Predictions of a model fitted to DFT for possibly hypothetical materials (not first-principles results)

BeIn2Se4 in P-42m
functional: ML-GW (G0W0 from r2SCAN)
predicted bandgap: 2.40 eV